Surrogate-model predictions

compound	method	remark	work of separation [J/m²]
Fd-3m TiW(100) [bcc (100)] on F-43m TbNiSb(100)	ML-r2SCAN+rVV10	this method failed a lab check: work of separation	3.33
monoclinic TiO(20$\bar{1}$) on top of 3C-Ag(111)	ML-r2SCAN+rVV10	-	1.83
tetragonal AuI(001) on top of orthorhombic InOF(011)	ML-r2SCAN+rVV10	-	0.28
triclinic Mg$_{2}$V$_{2}$O$_{7}$(010) on top of tetragonal RbAlF$_{4}$(001)	ML-r2SCAN+rVV10	-	0.15
anti-ThCr2Si2-type Gd$_{2}$BiO$_{2}$(001) on top of B2 YbIn(111)	ML-r2SCAN+rVV10	-	1.65
tetragonal Nb$_{3}$B$_{2}$(100) on top of tetragonal Ni$_{3}$P(110)	ML-r2SCAN+rVV10	-	3.81
AlB2-type ThNi$_{2}$(0001) on top of orthorhombic VB(001)	ML-r2SCAN+rVV10	-	5.61
cubic SnTe(100) on top of hexagonal GdInO$_{3}$(10$\bar{1}$0)	ML-r2SCAN+rVV10	-	0.91
wurtz-stannite AgCd$_{2}$GaS$_{4}$(100) on top of B1 CdO(100)	ML-r2SCAN+rVV10	-	0.82
tetragonal W$_{2}$B(101) on top of tetragonal MgF$_{2}$(110)	ML-r2SCAN+rVV10	this method failed a lab check: work of separation	0.89
Immm Nb3B4(001) on Pm-3m ScPt(110)	ML-r2SCAN+rVV10	-	3.5
cubic FeCo(110) on top of C11b TaNi$_{2}$(110)	ML-r2SCAN+rVV10	-	4.67
cubic SrHg(111) on top of bct In(101)	ML-r2SCAN+rVV10	-	1.29
cubic TlBr(110) on top of chalcopyrite CaGeN$_{2}$(001)	ML-r2SCAN+rVV10	-	0.93
Sn(100) coating on CaMoO$_{4}$(001)	ML-r2SCAN+rVV10	this method failed a lab check: a work of adhesion's change between two substrates	0.33
Fm-3m Cu(100) on Pm-3m YPd3(110)	ML-r2SCAN+rVV10	-	3.19
rhombohedral LiPb(11$\bar{2}$0) on top of monoclinic La$_{2}$SiO$_{5}$(100)	ML-r2SCAN+rVV10	this method failed a lab check: work of separation	0.9
tetragonal Ni$_{2}$B(101) on top of orthorhombic NiSi(111)	ML-r2SCAN+rVV10	-	4
orthorhombic Cu$_{3}$Ge(100) on top of hexagonal TiB$_{2}$(0001)	ML-r2SCAN+rVV10	-	4.31
bct In(101) on top of cubic CdSe(111)A	ML-r2SCAN+rVV10	this method failed a lab check: work of separation	0.74
Ir(111) coating on rutile-type TiO$_{2}$(100)	ML-r2SCAN+rVV10	this method failed a lab check: a work of adhesion's change between two substrates	0.98
Co2Si-type Ni$_{2}$Ge(001) on top of orthorhombic Ca$_{2}$Ge(001)	ML-r2SCAN+rVV10	this method failed a lab check: work of separation	2.38
orthorhombic BaPd(010) on top of CsCl-type ErMg(111)	ML-r2SCAN+rVV10	-	1.35
Pm-3m SmRh(100) on I4/mcm Nb5Ge3(110)	ML-r2SCAN+rVV10	-	4.46